{"compound": "ZnHfP₂", "space_group": "#122", "system": "phosphorus interstitial (Pᵢ), in the growth limit that most favours this defect", "method": "ML-r2SCAN with HSE06 band edges", "remark": "further charges may be stable", "defect formation energy of the +2 charge state for EF at the valence band edge [eV]": 1.29}
{"compound": "MgZnSe₂", "space_group": "#156", "system": "vacancy on the magnesium sublattice (V_Mg), in the growth limit that most favours this defect", "method": "ML-r2SCAN+rVV10 with HSE06 band edges", "remark": "further charges may be stable", "defect formation energy of the +2 charge state for EF at the valence band edge [eV]": 1.29}
{"compound": "BeZnS2", "space_group": "Pmn21", "system": "S on Zn's site, in the growth that favours it most", "method": "ML-r2SCAN with HSE06 band edges", "remark": "further charges may be stable", "defect formation energy of the +2 charge state for EF at the valence band edge [eV]": 1.56}
{"compound": "silver gallium sulfide", "space_group": "#122", "system": "aluminum substituting for gallium (Al_Ga), in the growth limit that most favours this defect", "method": "ML-r2SCAN with HSE06 band edges", "remark": "further charges may be stable", "defect formation energy of the +2 charge state for EF at the valence band edge [eV]": 1.01}
{"compound": "RbHfF5", "space_group": "Cmce", "system": "Al on Hf's site, in the growth that favours it most", "method": "ML-r2SCAN with HSE06 band edges", "remark": "further charges may be stable", "defect formation energy of the +2 charge state for EF at the valence band edge [eV]": 1.05}
{"compound": "cadmium selenide", "space_group": "#186", "system": "vanadium substituting for cadmium, in the growth limit that most favours this defect", "method": "ML-r2SCAN+rVV10 with HSE06 band edges", "remark": "further charges may be stable", "defect formation energy of the +2 charge state for EF at the valence band edge [eV]": 0.10}
{"compound": "In₃FeO₆", "space_group": "#148", "system": "magnesium substituting for indium (Mg_In), in the growth limit that most favours this defect", "method": "ML-r2SCAN with HSE06 band edges", "remark": "further charges may be stable", "defect formation energy of the +2 charge state for EF at the valence band edge [eV]": 0.76}
{"compound": "tungsten trioxide", "space_group": "#14", "system": "oxygen interstitial (Oᵢ), in the growth limit that most favours this defect", "method": "ML-r2SCAN with HSE06 band edges", "remark": "further charges may be stable", "defect formation energy of the +2 charge state for EF at the valence band edge [eV]": -0.05}
{"compound": "CaBi₂O₄", "space_group": "#12", "system": "oxygen interstitial (Oᵢ), in the growth limit that most favours this defect", "method": "ML-r2SCAN+rVV10 with HSE06 band edges", "remark": "further charges may be stable", "defect formation energy of the +2 charge state for EF at the valence band edge [eV]": 0.20}
{"compound": "SnSiS₃", "space_group": "#14", "system": "sulfur interstitial (Sᵢ), in the growth limit that most favours this defect", "method": "ML-r2SCAN+rVV10 with HSE06 band edges", "remark": "further charges may be stable", "defect formation energy of the +2 charge state for EF at the valence band edge [eV]": 0.92}
{"compound": "Al₂GeSe", "space_group": "#122", "system": "cobalt substituting for aluminum (Co_Al), in the growth limit that most favours this defect", "method": "ML-r2SCAN with HSE06 band edges", "remark": "further charges may be stable", "defect formation energy of the +2 charge state for EF at the valence band edge [eV]": 2.57}
{"compound": "Ag₂ZnSiS₄", "space_group": "#121", "system": "vacancy on the sulfur sublattice (V_S), in the growth limit that most favours this defect", "method": "ML-r2SCAN with HSE06 band edges", "remark": "further charges may be stable", "defect formation energy of the +2 charge state for EF at the valence band edge [eV]": 0.98}